Values estimated by a neural network for known or invented materials:

## Ba$_{16}$Ni$_{9}$Zr$_{2}$ in Immm, #71
ML-r2SCAN results
color coordinate L*: 75

## Mg$_{4}$ZrSc$_{5}$ in P4/mmm, #123
ML-r2SCAN results
color coordinate L*: 79

## In$_{4}$CuAu$_{2}$ in R$\bar{3}$m, #166
ML-r2SCAN results
color coordinate L*: 89

## Hf$_{6}$CBi in R$\bar{3}$m, #166
ML-r2SCAN results
color coordinate L*: 77

## MgScSrP$_{2}$ in I$\bar{4}$m2, #119
ML-r2SCAN results
color coordinate L*: 57

## Ca5Y2Si8Pd9Pt2 in P-4m2
ML-r2SCAN results
color coordinate L*: 79

## Pt$_{7}$PdIr$_{2}$Mg$_{12}$ in Cmcm, #63
ML-r2SCAN results
color coordinate L*: 85

## Pd$_{2}$Re$_{2}$Zn$_{3}$La$_{6}$Sr$_{6}$ in Pm, #6
ML-r2SCAN results
color coordinate L*: 79

## MnMg$_{14}$As in Amm2, #38
ML-r2SCAN results
color coordinate L*: 92

## Ti2CSi in R-3m
ML-r2SCAN results
color coordinate L*: 76

## Al$_{3}$Au$_{5}$ in Cmmm, #65
ML-r2SCAN results
color coordinate L*: 87

## CoMo$_{5}$ in Cmmm, #65
ML-r2SCAN results
color coordinate L*: 83